## PrMg$_2$ (110) on a strontium hydride bromide (001) substrate
ML-r²SCAN+rVV10 with HSE06 band edges results
remark: this method failed a lab check; 4f levels left out
n-type Schottky barrier height: 0.8 eV

## Fe2BeSi (P21/m)
ML-r2SCAN meta-GGA results
G-modulus: 97 GPa

## La$_{0.5}$Bi$_{0.5}$Ga$_{0.25}$Sc$_{0.75}$O$_3$/Sr$_x$Pb$_{1-x}$SnO$_3$ (x = 0.5) heterojunction, coherently strained to (001)-oriented CaZrO$_3$
an ML model of a dielectric-dependent hybrid+SOC results
remark: this method failed a lab check
valence band lineup (La$_{0.5}$Bi$_{0.5}$Ga$_{0.25}$Sc$_{0.75}$O$_3$ measured from Sr$_{0.5}$Pb$_{0.5}$SnO$_3$): 0.3 eV

## titanium aluminide (101)/niobium pentoxide (111)
ML-r²SCAN+rVV10 with HSE06 band edges results
n-type Schottky barrier height: 0.3 eV

## Mg$_3$AgP$_4$Au$_3$Se (P1)
ML-r²SCAN+rVV10 results
bulk modulus K: 75 GPa

## amorphous Ti0.7Ga0.3O1.13N0.48 on GaN
ML-r²SCAN with hybrid band edges results
remark: a learned potential made the glass; this method failed a lab check
CBO (barrier for electrons): 0.4 eV

## Sr$_7$NiSn$_8$O$_{24}$ (P4mm)
ML-r2SCAN meta-GGA results
effective mass of electrons: 0.3 m₀

## CrZn on amorphous HfSiO4
ML-r2SCAN meta-GGA results
remark: a learned potential made the glass
unrelaxed W$_{ad}$: 0.6 J/m2